ML-DFT (r2SCAN) predicts that ErZr$_3$Zn$_4$ (space group No. 166) has a plasma frequency of 2.58 eV.
ML-DFT (r2SCAN) predicts that ordered K$_{0.5}$Na$_{0.5}$Si (space group No. 131) (remark: without LO-TO splitting) has a highest zone-center phonon frequency of 481 cm-1.
ML-r²SCAN+rVV10 predicts that In (101)/MoSe$_2$ monolayer has a unrelaxed work of separation of 0.44 J/m².
ML-r²SCAN with hybrid band edges gives GaN with an amorphous Fe$_{0.7}$Al$_{0.3}$O$_{1.5}$ overlayer (remark: a learned potential made the glass; this method failed a lab check) an electron barrier of 1.32 eV.
ML-DD-RSH-CAM predicts that Fe on In's site in Ag2In2Te3S (space group C2) (remark: further charges may be stable) has a transition level above valence band (0/-1) of 0.41 eV.
ML-DFT (r2SCAN) predicts that amorphous Al48P28Si24 oxide (remark: a learned potential made the glass) has a static dielectric constant of 5.05.
ML-r²SCAN with HSE06 band edges predicts that a Ge-for-Re substitution in Li$_5$ReO$_6$ (space group No. 12) (remark: further charges may be stable) has a transition level above valence band (0/-1) of 1.48 eV.
ML-r²SCAN+rVV10 predicts that Y$_2$Te$_3$ (yttrium(III) telluride) (space group No. 71) has an estimated band gap of 0.83 eV.
ML-r²SCAN+rVV10 with HSE06 band edges predicts that a Pb (111) coating on olivine-structured BeAl$_2$O$_4$ (101) has an electron barrier of 4.52 eV.
ML-r²SCAN with HSE06 band edges predicts that a Ti-for-Sn substitution in ordered Sn$_{0.75}$Ge$_{0.25}$Se (space group No. 31) (remark: further charges may be stable) has a transition level above valence band (0/-1) of 0.52 eV.
ML-r²SCAN with HSE06 band edges predicts that PtTe2 on ZnS(110) (remark: this method failed a lab check) has an electron barrier of 1.72 eV.
ML-DFT (r2SCAN) gives CaY$_2$Ge$_4$O$_{12}$ (space group No. 67) a hole mass of 3.3 m_e.